Approximate values: calculated results with some random noise added.

Approximate HSE06 with spin–orbit coupling predicts the ΔE_seg (bulk reference) for Sb_i in the a-Ti₀.₅₀Si₀.₅₀ layer of a contact to Si (site 1, coordination 4 Ti + 5 Si, sample 23) to be -1.18 eV.
For reference, the approximate r²SCAN+rVV10 with HSE06 band edges conduction band offset ΔEc (positive if lower in SrMg₂As₂) for F-43m AlP(110) on P-3m1 SrMg2As2(0001) is about -0.14 eV.
For Sn in place of Ge or Si at the interface of Si0.75Ge0.25 on Si(110) (1.19×10¹⁴ per cm²) (remark: the alloy is an ordered stand-in), approximate r2SCAN meta-GGA gives the impurity energy at the interface relative to the Si interior as about 0.0 eV.
The approximate HSE06 hybrid DFT prediction for the energy barrier for migration within the (0 0 1) plane of the N–vacancy pair moving on the S sublattice in bulk 2H-WS₂ (P6₃/mmc, q = -1) is 3.2 eV.
Note that the approximate r2SCAN meta-GGA upper bound to the energy barrier for migration in three dimensions for the Ge–vacancy pair moving on the Al sublattice in θ-Al₂O₃ (C2/m, q = -2) is about 3.24 eV.
For I41/a NbO2(100) on P63/mmc MoTe2(0001), approximate r²SCAN+rVV10 with HSE06 band edges gives the conduction band offset ΔEc (positive if lower in MoTe₂) as about -0.1 eV.
In the case of a N substitutional on Te adjacent to a N substitutional on Te in ZnTe (F4̄3m) (remark: the host may rearrange around N_Te–N_Te(+2)), the transition level (+2/−2) below Ec from approximate HSE06 hybrid DFT is about 1.11 eV.
The predicted conduction band offset ΔEc (positive if lower in Mo₀.₂₅W₀.₇₅S₂) for a vertical BiOCl/W₀.₇₅Mo₀.₂₅S₂ heterostructure of monolayers, using approximate r²SCAN+rVV10 with HSE06 band edges, is about -0.70 eV.
The entry for an interstitial O atom adjacent to a Ti substitutional on Si in 4H-SiC records the approximate HSE06 hybrid DFT Eb (neutral defects, positive = bound) as about 1.22 eV.
